{"formula": "Rh₃In₃Mg₄ intermetallic", "sg": "Im-3m, No. 229", "case": "(332) face", "xc": "ML-r2SCAN+rVV10", "surface energy σ [J m⁻²]": 1.29}
{"formula": "TiMg intermetallic", "sg": "Pm-3m, No. 221", "case": "(221) face", "xc": "ML-r2SCAN meta-GGA", "surface energy σ [J m⁻²]": 1.54}
{"formula": "Zr₂OsIr intermetallic", "sg": "Fm-3m, No. 225", "case": "(110) face", "xc": "ML-r2SCAN+rVV10", "surface energy σ [J m⁻²]": 1.98}
{"formula": "NaPtIr₂Te₆ (sodium platinum iridium telluride)", "sg": "P-31m, No. 162", "case": "(10-10) face", "xc": "ML-r2SCAN+rVV10", "surface energy σ [J m⁻²]": 0.59}
{"formula": "Pb2TiZrO6", "sg": "R3", "case": "(10-14) surface", "xc": "ML-r2SCAN meta-GGA", "surface energy σ [J m⁻²]": 0.96}
{"formula": "HfTiFe intermetallic", "sg": "Imma, No. 74", "case": "(011) face", "xc": "ML-r2SCAN meta-GGA", "surface energy σ [J m⁻²]": 2.34}
{"formula": "dirubidium telluride(110) surface", "sg": "Fm-3m, No. 225", "xc": "ML-r2SCAN+rVV10", "surface energy σ [J m⁻²]": 0.25}
{"formula": "In₃SbS₄(100) surface", "sg": "I-42d, No. 122", "xc": "ML-r2SCAN+rVV10", "surface energy σ [J m⁻²]": 0.36}
{"formula": "Sb(OH)₂·H₂O(-213) surface", "sg": "P1, No. 1", "xc": "ML-r2SCAN meta-GGA", "surface energy σ [J m⁻²]": 0.23}
{"formula": "Tl₅Ga₃Si₁₀B₂O₃₀(11-1) surface", "sg": "Cm, No. 8", "xc": "ML-r2SCAN+U", "surface energy σ [J m⁻²]": 0.92}
{"formula": "Sr₂GeP₂SO₈(01-11) surface", "sg": "P3m1, No. 156", "xc": "ML-r2SCAN meta-GGA", "surface energy σ [J m⁻²]": 0.60}
{"formula": "K₃TiH₂NO₃(001) surface", "sg": "C2/m, No. 12", "xc": "ML-r2SCAN meta-GGA", "surface energy σ [J m⁻²]": 0.28}